Compound	Symmetry	Method	RPBE adsorption energy of S [eV]
Mg₃Sc₄(211)	I4/mmm, No. 139	ML-RPBE	-3.59